Machine-learning estimates, not calculations

Crystal & Space group & System & Theory & Result \\
\hline
ZnTe & F-43m & Sn(Zn) diffusing via V(Zn) carrying total charge -2, zinc-blende & ML-estimated r2SCAN & kinetic barrier to long-range diffusion 1.46 eV \\
GaP & F-43m & vacancy-assisted La on Ga sites (with V_Ga) in charge state -3, zinc-blende & ML-estimated r2SCAN & hopping barrier for long-range diffusion 2.46 eV \\
rhombohedral YOF & - & +2 state of interstitial Pd atoms & estimated HSE06 & migration energy 2.03 eV \\
ZrSiO4 & I41/amd & As migration by the interstitial mechanism, zircon-type, charge +1 & surrogate r2SCAN & rate-limiting migration barrier 0.6 eV \\
LiTaO3 & R3c & S on the O site paired with a O vacancy, q = +2, rhombohedral & ML-estimated HSE06 & hopping barrier for long-range diffusion 2.05 eV \\
Rh & - & H substituting Rh and migrating via a Rh vacancy, fcc & ML-predicted r2SCAN & kinetic barrier to long-range diffusion 0.82 eV \\
Ga2O3 & C2/m & Au in interstitial configuration in the -1 charge state, β-phase & surrogate r2SCAN & hopping barrier for long-range diffusion 0.84 eV \\
ZrO2 & P21/c & interstitial Cd atom, q = +2, monoclinic & ML-predicted r2SCAN & migration enthalpy 2.34 eV \\